Q: What does ML-r²SCAN give for B2C2Mg (space group Pnnm) (T = 300 K)?
A: The coherences' conductivity κ_C as a percentage of total lattice thermal conductivity is 1.

Q: What does ML-r²SCAN give for HfN16Sr16Zr3 (space group C2/m) (T = 300 K)?
A: The coherences' conductivity κ_C as a percentage of total lattice thermal conductivity is 23.

Task: estimate the ML-r2SCAN+rVV10 result for Ca3S4Sn3Te2 (space group P-1) (T = 300 K).
Answer: coherences' conductivity κ_C as a percentage of total lattice thermal conductivity 18

Task: estimate the ML-r2SCAN+rVV10 result for AsBO6Si (space group P1) (T = 300 K).
Answer: coherences' conductivity κ_C as a percentage of total lattice thermal conductivity 3